HfNb2Ge2 (space group P4/mbm) by ML-DFT-r2SCAN → formation energy with spin-orbit coupling -0.60 eV/atom
HfGa (space group Pbcm, #57) by ML-DFT-r2SCAN → formation energy with spin-orbit coupling -0.59 eV/atom
MnFe4Si5 (space group P4/mmm) by ML-DFT-r2SCAN → formation energy with spin-orbit coupling -0.31 eV/atom
MgSnTe2 (space group P6_3mc, #186) by ML-r²SCAN+rVV10 → formation energy with spin-orbit coupling -0.54 eV/atom
Li2Mg4Sc2ZnNi6 (space group Immm) by ML-DFT-r2SCAN → formation energy with spin-orbit coupling -0.20 eV/atom
Cu2AgPt4Si (space group R-3m, #166) by ML-DFT-r2SCAN → formation energy with spin-orbit coupling -0.29 eV/atom
BaLaCu10 (space group Pmmm, #47) by ML-DFT-r2SCAN → formation energy with spin-orbit coupling -0.06 eV/atom
Pd6Ni2F3 (space group P-1, #2) by ML-DFT-r2SCAN → formation energy with spin-orbit coupling -0.51 eV/atom
FeCo2Ir2 (space group I4/mmm, #139) by ML-DFT-r2SCAN → formation energy with spin-orbit coupling -0.01 eV/atom
AcMo6Se8 (space group R-3, #148) by ML-r²SCAN+rVV10 → formation energy with spin-orbit coupling -0.91 eV/atom
Cs2SBr6 (space group Fm-3m, #225) by ML-r²SCAN+rVV10 → formation energy with spin-orbit coupling -1.05 eV/atom
Rb2MgCoF6 (space group R-3m) by ML-r²SCAN+U → formation energy with spin-orbit coupling -3.15 eV/atom